Properties predicted by machine learning for materials that may not exist (not simulated directly):

ML-r2SCAN meta-GGA run on Rh, Au in dilute solid solution finished: ΔH_sol (elemental solute reference) = 0.79 eV
ML-DFT (PBEsol) run on Zr3Ir2AlO (space group Fd-3m) finished: bulk modulus B_0 = 206 GPa
ML-r2SCAN meta-GGA run on tetragonal Pd3Pb3Bi4 (space group P4/m, No. 83) finished: heat of formation = -0.16 eV per atom
ML-r2SCAN meta-GGA run on orthorhombic NaCaAl7Cu7Si25 (space group Pnma, No. 62) finished: predicted band gap E_g = 0.00 eV
ML-r²SCAN+rVV10 with HSE06 band edges run on SiAsTe3 (space group R-3), F on Te's site, in the growth that favours it most (remark: further charges may be stable) finished: formation energy ΔE_f with the Fermi level at the center of the bandgap = 1.29 eV
ML-r2SCAN meta-GGA run on tetragonal Rb2UO4 (space group I4/mmm, No. 139) finished: high-frequency relative permittivity = 3.54
ML-r²SCAN with HSE06 band edges run on Ag/AlN(10-10) Schottky junction (remark: this method failed a lab check) finished: Schottky barrier to the conduction band = 3.10 eV
ML-r2SCAN meta-GGA run on Pd2Ir6B (space group Amm2), (031) surface finished: surface energy γ = 2.14 J/m^2
ML-HSE06 hybrid DFT run on tetragonal BeZnSn2As4 (space group I-4, No. 82), arsenic vacancy defect (remark: further charges may be stable) finished: transition level ε(0/+1) measured from the VBM = 0.21 eV
ML-r2SCAN meta-GGA run on Sc2SiAs (space group Cmcm), (111) surface finished: WF = 4.02 eV
ML-r²SCAN+rVV10 run on monoclinic C2H7O8VSr (space group P21/c, No. 14) finished: heat of formation = -1.53 eV per atom
ML-r2SCAN meta-GGA run on SiO2/HfO2 (amorphous, oxide dipole layer with Al/P = 50/50) (remark: a learned potential made the glass; this method failed a lab check; the HfO2 is largely crystalline) finished: threshold voltage shift = -0.103 V
ML-HSE06 hybrid DFT run on NASICON-type KSn2(PO4)3, strontium incorporated on the potassium sublattice (remark: further charges may be stable) finished: transition level ε(0/+1) measured from the VBM = 5.02 eV
ML-r²SCAN+rVV10 with HSE06 band edges run on Y(0001)/CaSnO3(001) (orthorhombic perovskite type) stack finished: Schottky barrier to the conduction band = 0.07 eV
ML-r²SCAN with HSE06 band edges run on cubic Y3Li3Sb4 (space group I-43d, No. 220), lithium vacancy defect (remark: further charges may be stable) finished: transition level ε(-1/0) measured from the VBM = 0.00 eV
ML-r2SCAN meta-GGA run on cubic ordered Zr1.5Ti0.5Cu (space group Fd-3m, No. 227), neutral copper vacancy defect, μ_Cu at the Cu-rich limit finished: formation enthalpy = 1.35 eV
ML-r2SCAN meta-GGA run on TaNi4Be (space group R3m) finished: bulk modulus B_0 = 229 GPa
ML-r²SCAN+rVV10 run on orthorhombic FeNbW2Se8 (space group Pmm2, No. 25) finished: heat of formation = -0.62 eV per atom
ML-r²SCAN+rVV10 run on amorphous In41Si25Se34 (remark: a learned potential made the glass) finished: energy of formation ΔE_f = -0.28 eV per atom
ML-HSE06 on a learned potential's paths run on cubic Li3VS4 (space group I-43m, No. 217), interstitial lithium diffusion, ion charge: 1, path: the easiest finished: migration energy = 0.15 eV
ML-r2SCAN meta-GGA run on orthorhombic Y4HgS2 (space group Cmcm, No. 63) finished: shear modulus = 38.7 GPa
ML-DD-RSH-CAM run on Sr4Ca2Re2WO12 (space group P21), W on Ca's site (remark: further charges may be stable) finished: transition level ε(-1/0) measured from the VBM = 2.37 eV
ML-r²SCAN+rVV10 run on Immm Rb2PtS2(011)/F-43m GaSb(110) stack (remark: this method failed a lab check) finished: work of interfacial separation = 0.29 J/m^2
ML-r²SCAN+U run on monoclinic ZnSc2CrO6(100) surface (space group P21/c, No. 14) finished: IP = 5.61 eV
ML-r2SCAN meta-GGA run on tetragonal FeAg(101) surface (space group P4/nmm, No. 129) finished: surface energy γ = 1.48 J/m^2
ML-r2SCAN meta-GGA run on TiPt3/InGaP2(001) Schottky junction finished: interface energy = 0.65 J/m^2
ML-r2SCAN meta-GGA run on cubic Cu20K3B6 (space group Fm-3m, No. 225), neutral potassium vacancy defect, μ_K at the K-rich limit finished: formation enthalpy = 0.52 eV
ML-DD-RSH-CAM run on orthorhombic Sr2Ge5N8 (space group Pmn21, No. 31), protactinium incorporated on the germanium sublattice (remark: further charges may be stable) finished: transition level ε(-1/0) measured from the VBM = 4.07 eV
ML-r²SCAN+rVV10 run on amorphous Nb34Se61Te5 (remark: a learned potential made the glass) finished: E-modulus = 39.1 GPa
ML-r²SCAN+rVV10 run on ZrC(100)/ML GaTe junction finished: unrelaxed work of separation W_sep = 0.44 J/m^2
ML-r2SCAN meta-GGA run on tetragonal La2AsN2(211) surface (space group I4/mmm, No. 139) finished: WF = 2.78 eV